The numbers that follow are not calculations or measurements: all are machine-learned estimates of what the specified method would give. Some random noise has been added.

We report the ML-predicted r2SCAN bulk-to-interface transfer energy (dopant energy at the best interface site minus that in the semiconductor) for substitutional N on the Ge site located at the Ge(001)/MnSi (FeSi type) boundary (remark: an idealized interface) as -1.74 eV.
For the segregation energy (negative when the best interface site is more stable than a site inside the semiconductor) for the Au interstitial at the buried interface of VRh (relaxed from COD 1523175)-covered Si(001) (remark: an idealized interface), the ML-predicted r2SCAN value is -2.8 eV.
Within ML-predicted r2SCAN, the interface segregation energy (lowest-energy interface site minus semiconductor bulk site) for the Cr_i defect located at the Si(001)/amorphous HfTiO4 boundary (remark: an idealized interface; a learned potential made the glass) comes to about 0.5 eV.
The ML-predicted r2SCAN functional places the segregation energy (negative when the best interface site is more stable than a site inside the semiconductor) for an interstitial S atom at the junction of Re2P (relaxed from COD 9009204) and Si(001) (remark: an idealized interface) at -2.46 eV.
Property: interface segregation energy (lowest-energy interface site minus semiconductor bulk site); system: the Zr5Ge3/Si(001) interface with a single Ru interstitial (remark: an idealized interface); ML-predicted r2SCAN value: about -2.6 eV.
We report the ML-predicted r2SCAN interfacial segregation energy for Cr at an interstitial site at an interface site in the HfIr3/SiGe(110) stack (remark: an idealized interface) as -1.33 eV.
The ML-predicted r2SCAN interfacial segregation energy (energy at the preferred interface site, taking the semiconductor interior as zero) for the F_i defect at the plane of contact between YRh2 (relaxed from COD 1537870) and SiGe(001) (remark: an idealized interface) is -2.25 eV.
Within ML-predicted r2SCAN, the best-site segregation energy for Ga substituting for Si at the boundary between SiGe(001) and a film of Eu (bcc) (remark: an idealized interface) comes to about -1.4 eV.
The dopant segregation energy (best interface site relative to the semiconductor interior, negative if the interface is preferred) for a substitutional C atom at the interface of Si(001) with an overlayer of Nb (bcc) (remark: an idealized interface), according to ML-predicted r2SCAN, is about -0.9 eV.
With exchange and correlation described by ML-predicted r2SCAN, the segregation energy per dopant atom for substitutional P on the Si site at the boundary between Si(110) and a film of HfGe2 (remark: an idealized interface) is about -1.2 eV.
Method: ML-predicted r2SCAN; property: segregation energy (dopant energy at the best interface site minus that inside the semiconductor); structure: Zn at a site normally held by Si where CaSi meets Si(110) (remark: an idealized interface); value: about -1.47 eV.
